Machine-learning estimates, not calculations

surrogate r²SCAN+rVV10 gives ThIr5(0001) deposited on NbRh3(111) an ideal work of separation (W_sep) of 5.39 J/m2.